Estimates from a network trained on simulations for materials that may not exist (not first-principles results)

We ran ML-r2SCAN meta-GGA on CaYGaRu2 [P-42m] (remark: without LO-TO splitting) and found that its top zone-centre optical mode is 242 1/cm.
When the Ca0.5Pb0.5Zr0.75Sn0.25O3/Sr0.5Ca0.5Zr0.5Hf0.5O3 heterojunction, strained to KNbO3 (001) is calculated with an ML model of a dielectric-dependent hybrid + SOC (remark: this method failed a lab check), the conduction band offset Ec(Sr0.5Ca0.5Zr0.5Hf0.5O3) − Ec(Ca0.5Pb0.5Zr0.75Sn0.25O3) is 0.33 eV.